Estimates, from a fitted model

# ML-estimated E_g [eV]; ML-estimated enthalpy of formation ΔH_f [eV/atom]; ML-estimated Debye temperature [kelvin]; ML-estimated bulk modulus [GPa]; ML-estimated high-frequency dielectric constant
Cs$_{19}$Hg$_{7}$H$_{19}$C$_{4}$S$_{19}$N$_{4}$ | 2.6 -0.65 131 14.9 3.73
In$_{0.6}$Ga$_{0.4}$S | 2.0 -0.72 226 33.9 7.8
ordered Al$_{0.5}$In$_{0.5}$As | 1.6 -0.44 301 68 9.5
Cu$_{2}$ZnSn$_{0.53}$Ge$_{0.47}$S$_{4}$ | 1.7 -0.58 324 77 7.1
Pb0.69Ge0.31Se | 0.36 -0.43 174 47.2 20.4
Cd$_{2.85}$Be$_{0.15}$As$_{2}$ | 0.35 -0.13 187 58 14.8
Cu2 Nb1 O6 Sc1 [Pm$\bar{3}$m] | 2.3 -2.3 443 116 4.88
Sr$_{0.05}$Eu$_{0.95}$Cu$_{2}$SiS$_{4}$ [P3$_{1}$21] | 2.4 -1.1 296 68 6.1
Al1 Fe1 La3 S7 | 1.7 -2.0 275 62 5.8
Ba2 Mo1 O5 | 3.5 -2.8 313 64 4.00
PbOF | 2.5 -1.6 224 71 4.51
In1 Se8 V4 | 0.18 -0.8 264 79 13.7
Ag$_{2.4}$Li$_{0.6}$O$_{4}$ | 1.3 -0.32 317 86 9.8
Cs1 Sc1 Se3 Zn1 | 2.1 -1.5 196 29.4 5.5
Cd1 Rb1 Sb1 Se3 | 1.7 -0.71 147 19.2 6.3
TmHo$_{1.92}$Al$_{0.08}$BrO$_{4}$ | 5.4 -3.7 326 106 3.71
BiI0.7Br0.3 | 0.16 -0.37 105 19.0 9.8
F6 Mg1 Sn2 | 4.6 -2.8 248 22.7 2.83
Zn$_{0.89}$Br$_{0.11}$ | 1.7 -0.22 263 56 8.6
Cd$_{0.92}$Zn$_{0.08}$O [Fm$\bar{3}$m] | 2.6 -1.4 349 149 5.2
Bi1 K2 S4 Sb1 | 1.3 -0.8 196 25.1 6.9
KAgS | 1.9 -0.79 224 32.6 4.73
As1 Li2 Rb1 | 1.4 -0.65 257 19.8 5.6
CuHS$_{0.4}$Se$_{0.6}$F | 2.0 -0.8 243 38.1 4.89
RbHgBiSe3 | 1.4 -0.60 132 21.8 7.8
Tl$_{0.7}$In$_{0.9}$Sn$_{0.3}$Se$_{2}$ | 1.5 -0.55 154 26.0 8.5
Zn0.9Mn0.1Se | 2.8 -0.9 256 64 6.1
Bi2 Ge2 Se3 Te2 | 0.45 -0.31 179 44.5 25.8
Ag3 S4 Sb1 | 1.5 -0.17 180 41.0 6.9
As2 B3 K1 Se10 | 2.1 -0.34 173 17.2 6.1
Ba1 Ge1 Hg1 S4 | 3.1 -1.0 200 33.8 5.3
Y0.79VBi0.21O4 | 3.0 -2.9 415 129 4.31